# Estimates from a network trained on simulations for known or invented materials (not calculations)

trigonal Bi36Rh11Fe in P-3, No. 147
functional: ML-r2SCAN+rVV10
magnetization M: 0.002 μ_B/atom

orthorhombic Zr18Si2Ge in Cmmm, No. 65
functional: ML-DFT (r2SCAN)
magnetization M: 0.001 μ_B/atom